Q: What does ML-HSE06+SOC give for the interface of Cd₀.₄₃₇₅Mg₀.₅₆₂₅Se₀.₆₂₅Te₀.₃₇₅ with AlAsSb (Sb fraction 0.75), (001) orientation, at the in-plane lattice constant of Al₀.₁₈₇₅Ga₀.₈₁₂₅Sb (remark: this method failed a lab check)?
A: The conduction band offset ΔEc (positive if lower in Cd₀.₄₃₇₅Mg₀.₅₆₂₅Se₀.₆₂₅Te₀.₃₇₅) is 0.44 eV.

Task: estimate the ML-r2SCAN with hybrid band edges result for amorphous Zr0.9Er0.1O1.67N0.19 on GaN (remark: a learned potential made the glass; this method failed a lab check; 4f levels left out).
Answer: conduction band offset ΔEc (positive if lower in GaN) 1.08 eV

Task: estimate the ML-DFT (r2SCAN) result for Ni at infinite dilution in hafnium metal (Hf) (P6₃/mmc).
Answer: ΔH_sol (elemental solute reference) 0.69 eV

Q: What does ML-DFT (r2SCAN) give for a (100)-oriented surface of HfVGa (I4/mmm)?
A: The γ_surf is 2.16 J m⁻².

Q: What does ML-r2SCAN+rVV10 give for C₁₄H₁₀O₄Sn (P1̄)?
A: The predicted VBM–CBM gap is 2.71 eV.

Q: What does ML-RPBE give for a (112)-oriented surface of ZrCu₂B₂ (I4/mmm)?
A: The hydrogen adsorption energy calculated with the RPBE functional is -0.57 eV.

Q: What does ML-hybrid DFT (HSE06) give for RbHoSe₂ (R3̄m) (remark: 4f levels left out)?
A: The predicted VBM–CBM gap is 2.76 eV.

Q: What does ML-hybrid DFT (HSE06) give for a (110)-oriented surface of Hf₂Sc₇Si₄N₁₇ (P4₂/m) (from the bulk band edges)?
A: The ionization potential is 4.90 eV.

Q: What does ML-DFT (r2SCAN) give for Zn₃Ge₃Bi₂TeO₁₁ (Pnma) (remark: without LO-TO splitting)?
A: The highest phonon wavenumber at q = 0 (without LO–TO splitting) is 845 cm-1.

Task: estimate the ML-DFT (r2SCAN) result for LiCdAlP₂ (P4̄m2).
Answer: G-modulus 42.4 GPa

Q: What does ML-r2SCAN+rVV10 give for Sc₃YO₆ (P1)?
A: The ΔEf is -3.90 eV per atom.

Q: What does ML-DD-RSH-CAM give for an iron atom occupying a magnesium lattice site in Mg₄CdS₅ (I4̄m2) (remark: further charges may be stable)?
A: The (0/-) CTL above the VBM is 4.42 eV.